Estimates, from a fitted model

Columns: ML-estimated highest optical phonon frequency [cm⁻¹]; ML-estimated enthalpy of formation [eV/atom]; ML-estimated bulk modulus [GPa]; ML-estimated volume per atom [Å³]
cubic Mg2W2O7 (Fd-3m, #227) 830 -2.52 181 10.93
K0.077Na0.033H0.15MnO2.05 1000 -1.90 101 11.02
K2PdBr6 260 -1.12 16.2 30.1
CuRu2S4 410 -0.53 126 16.43
TiFeBi0.7Sm0.3PbO6 720 -2.15 105 12.75
Ag2MnGeS4 390 -0.51 59 22.0
Er6TiTe2 190 -0.72 60 26.9
tetragonal K4Ir2Cl10O (I4/mmm, #139) 540 -1.42 17.0 26.0
CsCo3P2O10 1100 -2.00 66 13.38
Tb4Mn3As3HO5 800 -2.25 87 15.46
La5MnCuReO14 790 -2.91 132 13.14
MnSn(BS3)2 820 -0.63 39.0 19.15
Na2SrAg2P2 270 -0.57 45.5 22.3
MnS2O4 1000 -1.53 40.5 14.33
Rb2LiSc0.96Ga0.04F6 500 -3.61 42.9 14.76
InSb4H3S9 1100 -0.29 22.7 21.4
CoAgS2 400 -0.39 86 17.19
Be3ZnCl8 660 -1.66 15.9 23.1
BaZrP2O8 1200 -3.18 58 14.56
S0.4Mo0.6F6 1100 -2.23 9.8 14.20
Ca2MgW0.9Mo0.1O6 840 -2.98 145 11.58
Rb4Be3Nb6O18 970 -2.79 123 13.71
La2FeAs7 260 -0.79 81 20.9
CaFe0.81Rh0.19O3 630 -2.23 158 11.03
MgPd2Se4 300 -0.57 54 21.7
La1.97Gd0.03MnNiO6Pb0.1 660 -2.80 155 11.75
Ba2TiCuB2O8 1400 -2.85 83 13.02
Ca3SbAs 230 -1.23 41.8 29.4
GeClN 880 -0.55 32.5 19.30
BeCd2Se3 500 -0.75 63 23.8
CuSbTe 200 -0.10 43.1 26.5
K2RbSc0.93Cr0.07F6 520 -3.52 39.0 17.80